Machine-learning estimates, not calculations

At the estimated hybrid DFT (HSE06) level, the potassium–chlorine complex (K_Y–Clᵢ) in bixbyite yttrium(III) oxide shows a binding energy (positive if they attract) (K_Y(-1) + Cl_i(+1) → K_Y–Cl_i(0)) of 1.29 eV.
According to ML-predicted hybrid DFT (HSE06), the oxygen–nickel complex (O_Se–Niᵢ) in zinc-blende ZnSe (space group F4̄3m, No. 216) has a binding energy (positive if they attract) (O_Se(0) + Ni_i(+2) → O_Se–Ni_i(+2)) of 0.22 eV.
According to ML-estimated hybrid DFT (HSE06), the lithium–nitrogen complex (Liᵢ–Nᵢ) in cubic diamond (carbon) has a binding energy (positive if they attract) (Li_i(+1) + N_i(0) → Li_i–N_i(+1)) of 1.78 eV.
According to surrogate hybrid DFT (HSE06), the silver–silicon complex (AgGa–SiGa) in wurtzite gallium mononitride has a binding energy (positive if they attract) (Ag_Ga(-1) + Si_Ga(+1) → Ag_Ga–Si_Ga(0)) of 0.75 eV.
According to surrogate hybrid DFT (HSE06), the antimony–strontium complex (SbSn–SrSn) in rutile tin(IV) oxide has a binding energy (positive if they attract) (Sb_Sn(+1) + Sr_Sn(-1) → Sb_Sn–Sr_Sn(0)) of 0.72 eV.
At the surrogate hybrid DFT (HSE06) level, the beryllium–lithium complex (BeGa–LiGa) in zinc-blende gallium monophosphide (space group F4̄3m, No. 216) shows a binding energy (positive if they attract) (Fermi level at the valence band's top) of 0.38 eV.
According to surrogate hybrid DFT (HSE06), C on Si's site next to Pd on Si's site in 4H-SiC (space group P63mc) (remark: shallow levels aren't counted) has a transition level above valence band (-1/-2) of 2.52 eV.
At the estimated hybrid DFT (HSE06) level, Cl on N's site next to Sn on Al's site in wurtzite AlN (space group P63mc) shows a binding energy (positive if they attract) (between neutral defects) of 2.24 eV.